At the ML-r²SCAN level, the LiPa$_3$O$_8$ (111) surface (space group Pm-3m) shows an ionization potential (IP) of 6.8 eV.
At the ML-r²SCAN level, the Cs$_3$LiPoO$_4$ (111) surface (space group P2$_1$/m) shows an ionization potential (IP) of 3.3 eV.
At the ML-r2SCAN+rVV10 level, the SrMgS$_2$ (100) surface (space group Fd-3m) shows an ionization potential (IP) of 4.9 eV.
According to ML-r²SCAN, the AgPt$_2$S$_3$ (01-12) surface (space group P-3m1) has an ionization potential (IP) of 5.6 eV.
According to ML-r²SCAN, the In$_4$Ga$_2$O$_9$ (20-1) surface (space group C2/m) has an ionization potential (IP) of 7.0 eV.
According to ML-r²SCAN, the Ca$_2$Gd$_6$Mg$_4$O$_{15}$ (30-32) surface (space group P321) has an ionization potential (IP) of 5.0 eV.
According to ML-r2SCAN+U, the Li$_4$Mn$_2$Si$_3$O$_{10}$ (311) surface (space group C2/c) has an ionization potential (IP) of 4.9 eV.
At the ML-r²SCAN level, the Zn$_2$GeS$_4$ (112) surface (space group Pnma) shows an ionization potential (IP) of 6.4 eV.
At the ML-r2SCAN+rVV10 level, the Bi$_4$GeS$_7$ (10-13) surface (space group P-3m1) shows an ionization potential (IP) of 5.4 eV.
According to ML-r2SCAN+rVV10, the Mg$_2$HfSn$_2$Te$_8$ (001) surface (space group P2$_1$2$_1$2$_1$) has an ionization potential (IP) of 5.5 eV.
At the ML-r2SCAN+rVV10 level, the KSnBr$_3$ (310) surface (space group Pm-3m) shows an ionization potential (IP) of 5.0 eV.
At the ML-r²SCAN level, the SrSm$_2$SnS$_5$ (102) surface (space group I4/mcm) (remark: 4f levels left out) shows an ionization potential (IP) of 4.6 eV.
According to ML-r2SCAN+rVV10, the K$_4$MoWS$_8$ (10-1) surface (space group C2/m) has an ionization potential (IP) of 5.0 eV.
According to ML-r²SCAN, the ZnCd$_3$Hg$_8$S$_{12}$ (010) surface (space group P-1) has an ionization potential (IP) of 5.9 eV.
At the ML-r2SCAN+rVV10 level, the Cs$_6$AgBr$_5$ (111) surface (space group C2/m) shows an ionization potential (IP) of 3.9 eV.
According to ML-r²SCAN, the CaHfSi$_2$O$_7$ (310) surface (space group C2) has an ionization potential (IP) of 6.7 eV.